Learned estimates of DFT results for possibly hypothetical materials (not calculations).

Calculations on the (010) face of Ca2P2Se6 (P2_1/c) with ML-r2SCAN meta-GGA yield a surface energy of 0.27 J/m².

With ML-r2SCAN meta-GGA, we obtain for H50P46In4 glass (remark: a learned potential made the glass) a formation energy of -0.15 eV/atom.

With an ML model of the study of adsorption in HSE06 (starting from r²SCAN's structures), we obtain for the (001) face of CuIn3Se6 (I4_1/amd) an adsorption energy of CO by HSE06 of -0.28 eV.

Calculations on the (112) face of TiFe2Ru5 (I4/mmm) with ML-RPBE yield an adsorption energy of NH by RPBE of -0.58 eV.